# Predictions of a model fitted to DFT for real and hypothetical materials

formula & symmetry & functional & result \\
\hline
tantalum niobium cadmium oxide Ta$_3$NbCd$_8$O$_{18}$ & P-42m, no. 111 & ML-r2SCAN+U shifted to the HSE06 gap & Abbe number 25.0 \\
Ti2Rh6Pb & Fm-3m & ML-DFT (r2SCAN) & daylight through a 10 nm film 8.8 % \\